Properties predicted by machine learning for materials that may not exist (not calculations)

When I in Pt at 650 K is calculated with ML-r2SCAN, the grain-boundary segregation free energy ΔG_seg is -1.01 eV.
We ran ML-r2SCAN on Rh in Ta at 500 K and found that its grain-boundary segregation free energy ΔG_seg is -0.61 eV.